Estimated by a model fitted to DFT

According to ML-estimated r²SCAN+rVV10, I-42m Zr3GeO8(001) on R-3c AlF3(01-12) has a work of separation of 1.42 J/m².

According to ML-estimated r²SCAN+rVV10, nickel ditelluride (0001) on top of rhodium(100) has a work of separation of 2.66 J/m².

At the ML-estimated r²SCAN+rVV10 level, R-3m KLaO2(10-14) on I41/a CaWO4(001) shows a work of separation of 0.78 J/m².

At the ML-estimated r²SCAN+rVV10 level, Fm-3m HfN(100) on Pnma BiF3(010) (remark: this method failed a lab check: work of separation) shows a work of separation of 2.46 J/m².

According to ML-estimated r²SCAN+rVV10, tungsten carbide (10-10) on top of potassium sulfide (110) (remark: this method failed a lab check: work of separation) has a work of separation of 0.64 J/m².

According to ML-estimated r²SCAN+rVV10, body-centered cubic tungsten(100) on top of iridium oxide (100) has a work of separation of 5.4 J/m².

At the ML-estimated r²SCAN+rVV10 level, Ca2PI(10-14) on top of ZrCoBi(110) shows a work of separation of 1 J/m².

At the ML-estimated r²SCAN+rVV10 level, arsenic(0001) on top of cadmium oxide (100) (remark: this method failed a lab check: work of separation) shows a work of separation of 0.57 J/m².

According to ML-estimated r²SCAN+rVV10, Ti8C5(0001) on top of Ta2AlC(0001) has a work of separation of 6.31 J/m².

At the ML-estimated r²SCAN+rVV10 level, a film of nickel(111) on B-terminated ditantalum boride (001) (CuAl2 structure) (remark: this method has passed no lab check, and failed one on pairs that react) shows a work of separation of 4.76 J/m².

According to ML-estimated r²SCAN+rVV10, Fm-3m ZrB12(111) on P63/mmc ZrNi3(0001) has a work of separation of 5.49 J/m².

According to ML-estimated r²SCAN+rVV10, Fd-3m YRh2(110) on Cmcm ZrSi2(021) has a work of separation of 3.82 J/m².

According to ML-estimated r²SCAN+rVV10, Cr5B3(112) on top of silver subfluoride (01-11) has a work of separation of 3.01 J/m².

At the ML-estimated r²SCAN+rVV10 level, ruthenium aluminide (110) on top of strontium disulfide (001) (remark: this method failed a lab check: work of separation) shows a work of separation of 2.65 J/m².

According to ML-estimated r²SCAN+rVV10, Fm-3m PtSn2(110) on R-3m RbSmS2(10-14) (remark: this method failed a lab check: work of separation) has a work of separation of 0.56 J/m².

According to ML-estimated r²SCAN+rVV10, Ti2GaC(0001) on top of rhombohedral lanthanum aluminate (10-11) (remark: this method failed a lab check: work of separation) has a work of separation of 2.26 J/m².